# Predictions of a model fitted to DFT for known or invented materials

Within ML-r2SCAN, CsCuRhF$_{6}$ (space group No. 5) is found to have a hole effective mass m$_{p}$* of 24 m_0. Within ML-r2SCAN+rVV10 with HSE06 band edges, Cu(111) on Ga2O3(0001) (corundum structure) is found to have an n-type SBH of 2.0 eV. Within ML-r2SCAN, ThRu$_{2}$ (space group No. 139) is found to have a bulk elastic modulus of 158 GPa. Within ML-r2SCAN, Sc$_{4}$Ta$_{7}$Sn$_{21}$ (space group No. 123) is found to have an E$_{f}$ of -0.1 eV per atom. A neutral missing O atom in NaCrGeO$_{4}$ (space group No. 62) (oxygen chemical potential at its upper limit) was studied in ML-r2SCAN+U, where its defect formation enthalpy ΔH$_{f}$ equals 4.1 eV. Within ML-r2SCAN+rVV10, BaZnBi (space group No. 194) is found to have a bulk elastic modulus of 37 GPa. Within ML-HSE06, Co$_{4}$Ag$_{4}$PtRh$_{3}$ (space group No. 129) is found to have a predicted band gap of 0.0 eV. LiYBrClO8 (space group Cmcm) was studied in ML-HSE06, where its predicted band gap equals 5.3 eV. Rb$_{3}$Sr$_{2}$UO$_{6}$ (space group No. 12) was studied in ML-r2SCAN+U, where its elastic shear modulus equals 36 GPa. a-Ti$_{0.81}$La$_{0.17}$Si$_{0.02}$O$_{1.915}$ was studied in ML-r2SCAN+rVV10 (remark: a learned potential made the glass), where its mass density equals 4.4 g cm⁻³. a-Ga$_{0.14}$In$_{0.08}$Se$_{0.78}$ was studied in ML-r2SCAN+rVV10 (remark: a learned potential made the glass), where its formation energy equals -0.3 eV per atom. GaN(000$\bar{1}$) covered by LaPt$_{2}$ was studied in ML-r2SCAN, where its interfacial energy equals 1.2 J/m². Cs$_{2}$AuGa$_{7}$ (space group No. 166) was studied in ML-r2SCAN+rVV10, where its predicted band gap equals 0.0 eV. Within ML-r2SCAN+rVV10, CoIr2S5 (space group Pmn21) is found to have a predicted band gap of 0.0 eV. Within ML-r2SCAN, Sr$_{2}$Co$_{6}$P$_{5}$(1 1 4) (space group No. 139) is found to have a work function of 3.6 eV. Within ML-r2SCAN+rVV10, CdMnGa4S8 (space group #81) (absolute temperature 300 K) is found to have a phonon thermal conductivity of the isotopically pure crystal of 8 W/m-K. CaHfY3Zr (space group P3m1) was studied in ML-r2SCAN+rVV10, where its elastic shear modulus equals 28 GPa. Within ML-HSE06+SOC, the GaAs$_{0.9375}$P$_{0.0625}$/Si$_{0.59375}$Ge$_{0.40625}$ heterojunction grown on ZnS$_{0.4}$Te$_{0.6}$(110) (remark: this method failed a lab check) is found to have a conduction band offset (Si$_{0.59375}$Ge$_{0.40625}$ relative to GaAs$_{0.9375}$P$_{0.0625}$) of 0.0 eV. Within ML-r2SCAN+rVV10, the rhombohedral KYS$_{2}$(10$\bar{1}$4)/orthorhombic BaAu$_{2}$P$_{4}$(001) interface (remark: this method failed a lab check) is found to have a work of separation W$_{sep}$ of 0.7 J/m². BaAu$_{3}$Si$_{2}$(1 0 1) (space group No. 62) was studied in an ML model of the study of adsorption in HSE06+D4 (starting from r2SCAN's structures), where its energy change on nitrogen adsorption using the HSE06 hybrid functional with Grimme's D4 dispersion equals -0.2 eV. Nb$_{4}$Au$_{2}$CN(0001) (space group No. 164) was studied in ML-r2SCAN, where its surface formation energy equals 1.3 J/m². La$_{3}$InCl$_{6}$O$_{2}$F$_{2}$ (space group No. 62) was studied in ML-r2SCAN, where its hole effective mass m$_{p}$* equals 4 m_0. Within ML-r2SCAN+rVV10 with HSE06 band edges, the Au(110)–single-layer SnSe interface (remark: this method failed a lab check) is found to have an n-type SBH of 0.8 eV. RbTlB$_{2}$Cl$_{8}$ (space group No. 147) was studied in ML-HSE06, where its predicted band gap equals 6.3 eV. LaBi$_{3}$P$_{8}$O$_{26}$ (space group No. 25) was studied in ML-r2SCAN, where its elastic shear modulus equals 35 GPa. In0.25Al0.1875Ga0.5625As/In0.75Ga0.25P on In0.875Al0.125P(110) was studied in ML-HSE06+SOC (remark: this method failed a lab check), where its conduction band offset (In$_{0.75}$Ga$_{0.25}$P relative to In$_{0.25}$Al$_{0.1875}$Ga$_{0.5625}$As) equals 0.1 eV. Within ML-r2SCAN, quasi-harmonic to first order, ScTiC$_{2}$ (space group No. 164) is found to have a r²SCAN orientation-averaged coefficient of linear thermal expansion at 300 K of 7 10⁻⁶/K. Within ML-HSE06, the (100) surface of AgMgCl5 (space group C2/c) (from the bulk band edges) is found to have an ionization potential of 8.1 eV. Within ML-r2SCAN, InGaTeSe$_{4}$ (space group No. 9) is found to have an elastic shear modulus of 13 GPa. amorphous Si68Al32 oxynitride with 35% N was studied in ML-r2SCAN (remark: a learned potential made the glass), where its formation energy equals -2.2 eV per atom. Within ML-r2SCAN+rVV10, Cs$_{14}$V$_{7}$In$_{2}$Te$_{8}$Se$_{15}$ (space group No. 107) is found to have an electron effective mass m* of 7 m_0. Within ML-PBEsol+U, EuVO$_{4}$ (europium vanadate) (space group No. 141) (remark: without LO-TO splitting) is found to have a highest phonon wavenumber at q = 0 (without LO–TO splitting) of 889 cm-1.